Estimates, from a fitted model

For each compound: ML-estimated bulk modulus K [GPa]; ML-estimated thermal conductivity [W m⁻¹ K⁻¹]
Gd3 Pt4 (R-3): 125 7.0
MoNiC2: 272 26.8
Bi6 Cl4 O10 Pb3: 41.5 0.87
Cl1 Ga1 O1: 31.6 6.4
Ca1 Fe1 O6 Ti2 (C2/c): 170 2.35
Co2 Tb1 Tl1 (I4/mmm): 89 9.7
Y0.9La0.1N: 166 4.93
Mn0.5Zn0.5SiN2: 196 11.5
NiFe0.9Al1.1O4: 193 7.5
C1 Mo2 Si1: 250 27.7
F0.15Mo0.85Bi2 (P6/mmm): 77 1.65
Hf6O0.85N0.15H: 141 7.7
Fe3 H2 K1 O16 V4: 73 2.88
Eu1 Ir2 Si1: 145 11.5
Al1 As3 Na9 P1: 29.2 1.17
H2 O2 Sr1: 31.8 8.1